Estimated by a model fitted to DFT

ferroelectric orthorhombic HfO2, F_i–Sr_Hf / estimated HSE06 (remark: shallow levels aren't counted) / E(0/-) - E_VBM: 0.93 eV